These calculated values have been blurred a little, so none is exact.

Property: shift of the electron barrier; system: a-Ni₀.₅₀Si₀.₅₀/Si (contact sample 3, dopant: As_Si, plane 2, site 1, NN: 4 Si); approximate HSE06 + spin-orbit coupling value: -0.53 eV.
What does approximate HSE06 + spin-orbit coupling give for the hole barrier from the first layer into the second of AlAsSb (Sb fraction 0.875)/AlGaSb (Al fraction 0.9375) grown on AlAs₀.₁₂₅Sb₀.₈₇₅(110)? about -0.30 eV.
Q: What is the approximate r2SCAN meta-GGA lowest energy found relative to the nearest pair (charge -1, 5.55 Å apart) for a pair made of germanium-site boron and a germanium vacancy defect in zincblende SiGe (alloy with ordered site occupancy) (remark: B_Ge–v_Ge(-1) can rearrange into a lower defect)? A: -0.16 eV.
As for the TaO₂.₁₄N₀.₂₄–SiGe₃ interface (remark: a learned potential made the glass; this method failed its lab check), the electron barrier with approximate r²SCAN with hybrid band edges comes out at 0.85 eV.
Approximate r2SCAN meta-GGA puts the top of the highest hop in which the guest moves for migration of the S_O–Vac_O pair in zircon-type HfSiO₄ (net charge 0) (remark: At the highest saddle the closed shell isn't the lowest electronic state) at 3.66 eV.
Approximate HSE06 hybrid DFT binding energy (positive if they attract) (between neutral defects) for a pair made of lanthanum-site germanium and lanthanum-site silicon in hexagonal La₂O₃: 2.83 eV.
Result for a pair made of hafnium-site gallium and oxygen-site nitrogen in HfZrO₄ (Pc, alloy with ordered site occupancy), approximate HSE06 hybrid DFT level, transition level below conduction band (+3/+2): about 3.6 eV.
In the approximate r²SCAN+rVV10 with HSE06 band edges description of a CdCl₂/Sb₂Te₂Se heterobilayer, the electron barrier from the lower sheet into the upper is 0.63 eV.
Q: What is the approximate HSE06 + spin-orbit coupling hole barrier from the first layer into the second for InGaSb (In fraction 0.1875)/InAlSb (In fraction 0.6875) grown on In₀.₁₈₇₅Ga₀.₈₁₂₅Sb(001)? A: about -0.1 eV.
Checked the approximate r2SCAN meta-GGA transition level above valence band (0/-1) for a pair made of germanium-site boron and a silicon vacancy defect in zincblende SiGe (F4̄3m, alloy with ordered site occupancy) and got 0.60 eV.
Within approximate HSE06 hybrid DFT, the transition level above valence band (0/-1) for a pair made of a silicon-on-hafnium antisite defect and hafnium-site titanium in hafnon (HfSiO₄) comes to 3.4 eV.
With exchange and correlation described by approximate r2SCAN meta-GGA, the top of the highest hop in which the guest moves for N migration by the vacancy mechanism in Al2O3 (C2/m, θ-phase, on O's site, paired with a vacancy of O, charge -1) (remark: At the highest saddle the closed shell isn't the lowest electronic state) is 3.67 eV.
In the approximate r2SCAN meta-GGA description of O in place of As or P at the interface of In0.5Al0.5As on InP(001) (1.43×10¹⁴ per cm²), the partition energy (inside In0.5Al0.5As less inside InP) is -0.8 eV.
In the approximate HSE06 hybrid DFT description of scandium-site zirconium in cubic Sc₂O₃, the metastable transition level above valence band (+1/0) is about 5.6 eV.
Within approximate HSE06 hybrid DFT, the binding energy (positive if they attract) (between neutral defects) for a pair made of silicon-site arsenic and a germanium vacancy defect in zincblende SiGe (alloy with ordered site occupancy) (remark: As_Si–v_Ge(0) can rearrange into a lower defect; v_Ge(0) can rearrange into a lower defect) comes to about 2.37 eV.
[approximate r²SCAN+rVV10 with HSE06 band edges] The conduction offset (film less substrate) for a film of cubic GeTe(111) on trigonal HfS₂(0001) is about 0.33 eV.
